## a-CaZrH (atomic ratio Ca:Zr:H = 53:19:28, ρ = 2.656 g/cm³)
ML-r2SCAN+rVV10 results
remark: a learned potential made the glass
energy of formation from the elements: -0.1 eV/atom

## Ga2SiO5 (space group Pnnm), (110) surface
an ML model of the study of adsorption in HSE06 (starting from r2SCAN's structures) results
H₂O adsorption energy (HSE06): -0.8 eV

## Fm-3m SrF2(111) on R-3m YbOF(0001)
ML-r2SCAN+rVV10 results
remark: this method failed a lab check
work of separation per unit area: 1.2 J/m2

## amorphous Si53Ge34Zn13 oxide
ML-r2SCAN+rVV10 results
remark: a learned potential made the glass
modulus of elasticity: 56 GPa

## tetragonal MoSi₂ (001) on top of trirutile MgSb₂O₆ (100)
ML-r2SCAN+rVV10 with HSE06 band edges results
remark: this method failed a lab check
n-type Schottky barrier height: -0.2 eV

## NiPt₅Bi (space group P4/mmm, No. 123)
ML-HSE06 results
predicted VBM–CBM gap: 0.0 eV

## BaSr4Ca4 (space group I4/mmm)
ML-r2SCAN results
rigidity modulus: 7 GPa

## RbCu₂AsSe₄ (space group Ama2, No. 40)
ML-r2SCAN+rVV10 results
compression modulus: 32 GPa

## a-Ge₁₃Si₁₃Ba₁₁.₁O₆₃
ML-r2SCAN+rVV10 results
remark: a learned potential made the glass
modulus of elasticity: 53 GPa

## Zn₀.₂₅Cd₀.₇₅S₀.₈₇₅Se₀.₁₂₅/CdTe₀.₀₆₂₅S₀.₉₃₇₅ heterojunction on Hg₀.₃₁₂₅Cd₀.₆₈₇₅S(001)
ML-HSE06 with spin–orbit coupling results
remark: this method failed a lab check
conduction band offset Ec(second layer) − Ec(first layer): -0.2 eV

## β-Ga₁.₅In₀.₅O₃/β-In₀.₅Al₀.₅GaO₃ heterojunction on β-Ga₂O₃(2̄01)
an ML model of a dielectric-dependent hybrid with spin–orbit coupling results
remark: this method failed a lab check
conduction band offset Ec(second layer) − Ec(first layer): 0.3 eV

## a-La–Y–O–N (32.7 at.% La, 12.7 at.% Y, 27.3 at.% O and 27.3 at.% N)
ML-r2SCAN results
remark: a learned potential made the glass
zero-frequency dielectric constant: 27

## Au₄WO₅ (space group I4̄, No. 82)
ML-r2SCAN+U results
rigidity modulus: 7 GPa

## Ba2Ge2Bi (space group P21/m)
ML-r2SCAN results
rigidity modulus: 18 GPa

## VSn2 on H-terminated diamond(001)
ML-r2SCAN results
interface energy per unit area: 0.9 J/m2

## K₄Be₃H₁₀ (space group Cmce, No. 64), Beᵢ center
ML-DD-RSH-CAM results
remark: further charges may be stable
(0/1+) donor level above the valence band: 4.6 eV